Estimated by a model fitted to DFT

According to ML-predicted r²SCAN+rVV10, R3m RbIO3(11-20) on Pnma YCrO3(100) has an interfacial work of separation of 1.03 J m⁻².

At the ML-predicted r²SCAN+rVV10 level, Bi₂Te₂S (0001)/cubic ZrO₂ (111) shows an interfacial work of separation of 0.28 J m⁻².